None of the values below was calculated or measured; each is a machine-learned estimate of what the named method would yield. Some random noise has been added.

ML-HSE06 pair stabilization energy (energy saved by combining two neutral defects into a neutral complex) for the Sc_i defect directly beside a single Pt atom replacing Ge in SiGe: 1.9 eV.
The bulk-to-interface segregation energy that ML-r2SCAN assigns to one Te atom in place of a host Si atom sitting between the Hf4CuSi4 (relaxed from COD 7213544) film and the Si(001) surface (remark: an idealized interface) is about -1.5 eV.
The ML-r2SCAN functional places the relaxed adhesion energy (work per area to split the interface, minimized over which surface keeps the impurity) for an interface holding a sheet density of 2.1e14 S atoms per cm² between Ir(111) and KCl(001) (rock salt structure) (remark: not checked against measurements) at 0.1 J/m².
Estimated energy of segregation (dopant at the optimal interface site minus dopant in the semiconductor) for the Hf5Ge3/SiGe(110) interface with the N_i defect (remark: an idealized interface) (ML-r2SCAN): -1.69 eV.
The ML-HSE06 functional places the binding energy for the Au_i defect next to interstitial Ni in SiC (F-43m) (remark: all defects neutral) at 2.05 eV.
For a system consisting of Ca(111) on C-ended WC(0001) (tungsten carbide structure) with 3.2e14 O atoms per square centimetre trapped beneath the film (remark: not checked against measurements), the ML-r2SCAN interfacial work of separation (both surfaces relaxed, impurity retained by the one that binds it more strongly) is about 3.4 J/m2.
The entry for the defect in Si made by adding one Ni atom in an interstitial position to a dopant-vacancy complex of composition P3V records the ML-HSE06 neutral-interstitial binding energy as 3.4 eV.
Evaluating the interfacial dopant segregation energy for a substitutional Te atom at the buried interface of ScB2-covered Si(001) (remark: an idealized interface) with ML-r2SCAN gives -1.96 eV.
Note that the ML-HSE06 binding energy (neutral pair relative to its separate neutral parts, positive if bound) for an extra Al atom between lattice sites immediately neighbouring In on a host lattice site in silicon is about 2.1 eV.
Within ML-HSE06, the neutral-pair binding energy for the Au interstitial paired with interstitial vanadium at nearest-neighbour distance in GaAs comes to 1.1 eV.
The predicted interface segregation energy (referenced to the dopant inside the semiconductor, negative if the best interface site attracts it) for the Ga-on-Si substitution located at the Si(001)/Sr boundary (remark: an idealized interface), using ML-r2SCAN, is -1.2 eV.
System: tetragonal SrTiO3 with the F_i defect sitting right next to one S atom in an interstitial position; functional: ML-HSE06; binding energy (separated minus paired, all defects neutral): 1.7 eV.
ML-HSE06 pairing energy (isolated neutral defects minus neutral pair, positive if bound) for the nearest-neighbour configuration of As substituting for La and a single Ag interstitial in LaAlO3 (R-3c): about 4.1 eV.
Density functional theory with ML-HSE06 puts the defect-pair binding energy for a pair of adjacent defects in monoclinic HfO2 comprising Bi at a site normally held by Hf and an empty Hf lattice site (remark: all defects neutral) at 3.0 eV.
